According to ML-r2SCAN+rVV10 with HSE06 band edges, a vacant terbium site in CsTbZnS3 [Cmcm, #63] (defect formation energy minimized over growth conditions) (remark: further charges may be stable) has a formation energy for E_F in the middle of the band gap of 1.73 eV.
At the ML-r2SCAN meta-GGA level, Rb3La(BO3)2 [Pnnm] shows a ΔH_f of -2.64 eV per atom.